Learned estimates of DFT results for known or invented materials (not first-principles results).

Crystal  Symmetry  Functional  G-modulus [GPa]
Sc6Ru7Ga16  Fm-3m  ML-DFT-r2SCAN  58
Hf2Sc4Zn3  P4/mmm  ML-DFT-r2SCAN  48.5
In4Rh3Ni  I4/mmm, no. 139  ML-DFT-r2SCAN  51
PtSe  R3m  ML-r2SCAN+rVV10  40.7